# Output of a DFT surrogate for materials that may not exist

[ML-DFT (r2SCAN)] RhIrGe2 (Pmn21): elastic tensor component C33 = 262 GPa
[ML-r²SCAN shifted to the HSE06 gap] monoclinic AgBiF4 (P21/m): Abbe coefficient = 37.4